Properties predicted by machine learning for possibly hypothetical materials (not calculations)

Bi1 O6 V3 (P21/c, monoclinic), (001) face
functional: ML-r2SCAN
valence band maximum below the vacuum level: 3.79 eV